Values estimated by a neural network for materials that may not exist (not first-principles results):

[ML-DFT-r2SCAN] Re3Ti on amorphous HfO2 (remark: a learned potential made the glass): unrelaxed work of separation = 3.39 J/m^2
[ML-DFT-r2SCAN] germanium in copper at 600 K: grain boundary segregation free energy = -0.39 eV
[ML-r²SCAN+rVV10] C14H12Cl2OS (space group P1, no. 1): m_e* = 6.3 m₀
[ML-r²SCAN+rVV10 with HSE06 band edges] PdS2 monolayer contacted by Ta(110) (remark: this method failed a lab check): barrier height Φ_Bn = 1.31 eV
[ML-r²SCAN+rVV10] Sr3Ag2S3 (space group P63/mcm): shear modulus μ = 24.5 GPa
[ML-r²SCAN+rVV10 with HSE06 band edges] MgCd2Te3 (space group Cc, no. 9), Te_Cd center, under the most favorable growth conditions for the defect (remark: further charges may be stable): formation energy with the Fermi level at midgap = 1.73 eV
[ML-r²SCAN+rVV10] Fr2KLaCl6 (space group Fm-3m, no. 225): m_e* = 8.4 m₀
[ML-r²SCAN+U] NiCuV4O12 (space group P31): m_e* = 10.3 m₀
[ML-DFT-r2SCAN] amorphous Zn55Ag45 oxide (remark: a learned potential made the glass): total dielectric constant (electronic + ionic) = 14.9
[ML-HSE06 + spin-orbit coupling] junction between In0.5Al0.375Ga0.125As0.4375Sb0.5625 and InP on a (001) InP substrate (remark: this method failed a lab check): valence-band edge of In0.5Al0.375Ga0.125As0.4375Sb0.5625 above that of InP = 0.93 eV
[ML-r²SCAN+rVV10] Fm-3m TaC(100) on P-3m1 La2O3(0001) (remark: this method failed a lab check): work of separation per unit area = 1.33 J/m^2
[ML-DFT-r2SCAN] Bi2TeS2 (space group P321, no. 150): optical dielectric constant = 15.8